Calculated results with some random noise added

Compound & Case & Theory & Remark & Result \\
\hline
baddeleyite-type HfO2 & N_O-Si_Hf complex & approximate HSE06 & N_O–Si_Hf(+4) has rearranged away from the named sites & binding energy (positive if they attract) (N_O(+4) + Si_Hf(0) → N_O–Si_Hf(+4)) 2.89 eV \\
theta-Al2O3 & Hf_Al-V_O complex & approximate HSE06 & Hf_Al–v_O(+3) has rearranged away from the named sites & binding energy (positive if they attract) (Hf_Al(+1) + v_O(+2) → Hf_Al–v_O(+3)) -0.89 eV \\